ML estimates for known or invented materials (not simulated directly)

monoclinic BeZnGe2Sb4 (Pc), (100) surface / ML-r²SCAN / specific surface energy 0.61 J m-2
tetragonal calcium molybdate (CaMoO4) (I4_1/a), (211) surface / ML-r²SCAN / specific surface energy 0.66 J m-2
triclinic ordered In1.5Al0.5O3 (P-1), (012) surface / ML-r²SCAN / specific surface energy 1.08 J m-2
tetragonal Sc5ZnGa4 (P4/mmm), (112) surface / ML-r²SCAN / specific surface energy 1.35 J m-2